ML estimates for real and hypothetical materials.

We ran ML-r2SCAN+rVV10 on Cs₃KRb₂H₆S₆ (P1̄) and found that its energy of formation is -0.9 eV per atom.

We ran an ML model of the study of adsorption in HSE06 (starting from r2SCAN+rVV10's structures) on a (100)-oriented LiYSb surface (P4/nmm) and found that its adsorption energy of S by HSE06 is -3.1 eV.

We ran ML-HSE06+D3 on Mg₄MnSe₅ (Cm) and found that its estimated band gap is 3.5 eV.

When TiMn3B2 (P6/mmm) is calculated with ML-r²SCAN, the plasma frequency is 4.0 eV.

When a (130)-oriented Sc₄N₅ surface (I4/m) is calculated with ML-r²SCAN, the work function is 4.1 eV.

When Dy on the Ba site in ordered Ba₁.₅Sr₀.₅NiO₃ (P1̄) is calculated with ML-HSE (remark: further charges may be stable; 4f levels left out), the transition level above valence band (+1/0) is 2.5 eV.

We ran ML-r²SCAN on the (10-17) surface of Hf3TaSr4 (R-3m) and found that its surface energy is 0.5 J/m².

When O vacancy diffusion in barium plumbate (Pm3̄m) (ion charge: -2, path: the easiest) is calculated with ML-HSE06 on a learned potential's paths, the migration barrier is 0.6 eV.

We ran ML-r2SCAN+rVV10 on K₃CdBr₅ (I4/mcm) and found that its energy of formation is -1.7 eV per atom.

When Ti vacancy diffusion in ordered Zr₀.₅Ti₀.₅NbO₃N (P1̄) (ion charge: 2, path: the easiest) is calculated with ML-HSE06 on a learned potential's paths, the migration barrier is 2.4 eV.

We ran ML-r²SCAN on a (010)-oriented zinc diphosphate surface (P1̄) (from the bulk band edges) and found that its ionization potential is 8.0 eV.

We ran ML-r²SCAN on La3Si3Te34As6Pt29 (P-4) and found that its resistivity at 300 K is 102 μΩ cm.

We ran an ML model of a dielectric-dependent hybrid with spin–orbit coupling on the Pb₀.₅Sr₀.₅TiO₃/AgSbO₃ interface (substrate: LSAT(001)) (remark: this method failed a lab check) and found that its electron barrier from the first layer into the second is -2.0 eV.

We ran ML-r²SCAN on CaSi in contact with AlSb(001) and found that its interface energy is -0.2 J/m².

When the interface between HfZr and Al₂O₃, interfacial oxygen 7 nm⁻² is calculated with ML-r²SCAN (remark: a learned potential made the glass; this method failed a lab check), the effective work function is 3.5 eV.

We ran ML-r2SCAN+rVV10 with HSE06 band edges on Mg on the Ga site in gallium antimonide (P6₃mc) (under the most favorable growth conditions for the defect) (remark: further charges may be stable) and found that its formation energy with Fermi level in mid gap is 0.2 eV.